Estimated by a model fitted to DFT

When a N(i)-As(In) pair in InP is calculated with estimated HSE (remark: shallow levels aren't counted), the transition level below conduction band (0/-1) is 0.13 eV.